| compound | symmetry | system | method | remark | ionization energy [eV] |
|---|---|---|---|---|---|
| CaAl5V2Ga3O16 | Pbcm, no. 57 | (110) surface, from the bulk band edges | ML-HSE06 hybrid DFT | - | 5.97 |
| silver bismuth disulfide (AgBiS2) | C2/c, no. 15 | (101) surface, from the bulk band edges | ML-r2SCAN meta-GGA | - | 5.00 |
| Na2FeCl4 | Cmmm, no. 65 | (201) surface, from the bulk band edges | ML-r²SCAN+U | - | 5.89 |
| CaGe2O5 | C2/c, no. 15 | (110) surface, from the bulk band edges | ML-r2SCAN meta-GGA | - | 7.85 |
| AsSbO5 | C2/c, no. 15 | (100) surface, from the bulk band edges | ML-r2SCAN meta-GGA | - | 8.90 |
| TbInSiO5 | P21/c, no. 14 | (010) surface, from the bulk band edges | ML-r²SCAN+rVV10 | 4f levels left out | 7.78 |
| SrMgBe4As4 | P-3m1, no. 164 | (0001) surface, from the bulk band edges | ML-r²SCAN+rVV10 | - | 4.23 |
| AgGaTe2 | I-42d | (102) surface, from the bulk band edges | ML-r2SCAN meta-GGA | - | 5.07 |
| AuIn5Te8 | C2, no. 5 | (10-1) surface, from the bulk band edges | ML-HSE06 hybrid DFT | - | 5.37 |
| C6H6ClNO2S | Cc, no. 9 | (111) surface, from the bulk band edges | ML-r²SCAN+rVV10 | - | 6.28 |
| Tl3BeCl5 | I4/mcm, no. 140 | (100) surface, from the bulk band edges | ML-r²SCAN+rVV10 | - | 6.37 |
| SrCdSbF | P4/nmm, no. 129 | (101) surface, from the bulk band edges | ML-r²SCAN+rVV10 | - | 3.59 |
| sodium hexafluoroarsenate (NaAsF6) | R-3, no. 148 | (11-20) surface, from the bulk band edges | ML-r2SCAN meta-GGA | - | 10.56 |
| Mn3FeO8 | R-3m, no. 166 | (0001) surface, from the bulk band edges | ML-HSE06 hybrid DFT | - | 9.09 |
| KVO2(SO4) | P212121, no. 19 | (001) surface, from the bulk band edges | ML-r2SCAN meta-GGA | - | 7.34 |
| Mg2Zn2AsSe3 | C2, no. 5 | (30-1) surface, from the bulk band edges | ML-HSE06 hybrid DFT | - | 5.90 |